Estimates, from a fitted model

Columns: ML-estimated c-axis lattice constant [nm]; ML-estimated room-temperature thermal conductivity [W m⁻¹ K⁻¹]
B1 Se1 Zr2 (P63/mmc, No. 194) is 1.31 20.1
Ge2 Mn1 O7 Y2 (P-421m, No. 113) is 0.67 3.61
La0.88Y0.12Cu2 (P6/mmm, No. 191) is 0.53 20.4
iron monoantimonide (P63/mmc, No. 194) is 0.56 7.3
Ce1 Mg1 Os1 (P-62m, No. 189) is 0.53 2.55
Nd1 Ta3 (R-3m, No. 166) is 1.68 9.5
Al1 Dy1 Pd4 (P6/mmm, No. 191) is 0.57 30.6
Ba2 Ca1 O14 Sn4 Tl2 (I-42m, No. 121) is 1.46 2.38